# Properties predicted by machine learning for materials that may not exist

Crystal & Symmetry & Theory & Remark & Predicted direct gap E_g^dir [eV] \\
\hline
Ag₄(SO₄)Te & P2₁3 & ML-r2SCAN & - & 1.3 \\
Li₆CdSn₃Te₂Se₄S₄ & Pc & ML-HSE06 & - & 2.3 \\
Rb₃ScCr₂O₆ & Cc & ML-HSE06 & - & 3.8 \\
Gd₂O₂(O₂) & C2/m & ML-HSE06 & - & 5.6 \\
Na₃Nd₃B₂S₃O₆ & R3̄m & ML-r2SCAN & 4f levels left out & 3.3 \\
Na4CdO5 & I4/m & ML-r2SCAN & - & 1.8 \\
Na2O & Pn-3m & ML-HSE06 & - & 3.2 \\
Li3MgAlCrMo2O8 & C222 & ML-r²SCAN+U & - & 2.6 \\
C₉H₁₃In & P1̄ & ML-r²SCAN+rVV10 & - & 3.3 \\
KYBaBr6 & P-31c & ML-r²SCAN+rVV10 & - & 4.9 \\
Ba₃Al₂P₄ & C2/c & ML-r²SCAN+rVV10 & - & 1.5 \\
URu₂O₄F₁₀ & Pmmm & ML-HSE06 & - & 1.9 \\
K2CsInSb2 & Cmce & ML-HSE06 & - & 1.2 \\
Tb₄InSbS₉ & Aea2 & ML-HSE06 & 4f levels left out & 3.0 \\
B₂H₈NI & P2₁/m & ML-HSE06 & - & 6.1 \\
LaHf₃N₅ & P2₁/m & ML-r2SCAN & - & 0.8 \\
K₂SrAsAl₅O₁₂ & P2₁ & ML-r2SCAN & - & 4.3 \\
SnTiF₆ & C2/m & ML-HSE06 & - & 3.9 \\
C16H12FIO3S & P-1 & ML-r²SCAN+rVV10 & - & 3.4 \\
CsY₂AsS₂ & P3̄m1 & ML-r²SCANh & - & 2.1 \\
LiErHf2O6 & Pmn21 & ML-r2SCAN & 4f levels left out & 5.4 \\
YAu3S3 & Im-3 & ML-HSE06 & - & 2.1 \\
Mo3Te4Se2 & P3m1 & ML-HSE06 & - & 0.8 \\
SrSc₂IrSiO₈ & P1̄ & ML-r2SCAN & - & 0.5 \\